Throughout this document, values are a machine-learned model's estimates of what the named functional would produce, not calculations or measurements. Some random noise has been added.

Density functional theory with estimated HSE puts the pairing energy (neutral defects, energy released on pairing) for Ru on Zn's site next to Ti on Zn's site in ZnTe (F-43m) at about 0.8 eV.
Based on estimated HSE, the complex binding energy (neutral pair from neutral constituents, isolated defects minus complex) for a pair made of a Zr vacancy and Sn replacing Si in ZrSiO4 (zirconium orthosilicate) (No. 141) is estimated at 2.1 eV.
With the estimated HSE functional, the E$_{bind}$ for neutral pair from neutral constituents (positive = bound) for N on S's site next to interstitial C in 2H-WS2 (P63/mmc) works out to 1.7 eV.
The estimated HSE value of the pairing energy (neutral defects, > 0 is attractive) for O on N's site next to interstitial Ta in beta-Si3N4 (P63/m) is 0.01 eV.
The complex binding energy (positive means attraction) for neutral defects that estimated HSE assigns to an In dopant on an Al site next to a Zr interstitial in alpha-Al₂O₃ (R3̄c) is 0.7 eV.
For a single chromium adatom and the O_S substitutional defect on neighbouring sites in tungsten disulfide monolayer, estimated HSE gives the pair binding energy (energy of the isolated neutral defects minus that of the neutral pair) as 1.67 eV.
The estimated HSE value of the binding energy Eb (energy cost of separating the pair) for neutral defects for Hf on W's site next to interstitial B in 2H-WSe2 (P63/mmc) is 1.38 eV.
The E_bind for neutral defects (> 0 is attractive) for F on As's site next to Te on As's site in zinc-blende GaAs (F-43m), according to estimated HSE, is 0.83 eV.
The estimated HSE number for the binding energy (positive if they attract) (between neutral defects) of the (O_{i}–C_{i}) defect complex in cubic diamond (C) is 3.2 eV.
The estimated HSE result for the binding energy (positive if they attract) (between neutral defects) of the Ta_i-Hf_i associate in A-lanthanum oxide is 0.6 eV.
Checked the estimated HSE binding energy (positive if they attract) (between neutral defects) for a vacancy–Li defect pair (Vac_C–Li_i) in cubic diamond (C) and got 5.1 eV.
For Ga on Zn's site next to interstitial Pt in ZnTe (F-43m), the binding energy (positive if they attract) (between neutral defects) expected from estimated HSE is 0.54 eV.
Estimated HSE puts the E$_{b}$ (neutral defects, positive = bound) for As on Si's site next to Bi on Si's site in beta-Si3N4 (P63/m) at 1.6 eV.
In the case of Au on B's site next to interstitial Cu in h-BN (P63/mmc), the E_bind (> 0 is attractive) for neutral defects from estimated HSE is 5.5 eV.
The estimated HSE prediction for the neutral binding energy (referenced to the two isolated neutral defects, positive if pairing is favoured) of the boron adatom and the cobalt-on-Te substitution side by side in molybdenum ditelluride monolayer is 1.7 eV.
Evaluating the binding energy E_b for neutral defects (positive = bound) for V_O–Mo_i in rhombohedral LAO (R-3c) with estimated HSE gives 3.06 eV.
Result for V_O–Sb_O in rhombohedral LaAlO3, estimated HSE level, binding energy (positive if they attract) (between neutral defects): 3.9 eV.
